compound; symmetry; method; plasma frequency [eV]
Fe7 Ni2; Fmmm; ML-r2SCAN; 6.1
As1 Ba1 Ni2 Sb1; P4/nmm; ML-r2SCAN; 3.8
Au1 In3 Mg3 Rh2; P-62m; ML-r2SCAN; 4.7
Al2 Mg3 Zn4; P42nm; ML-r2SCAN; 7.1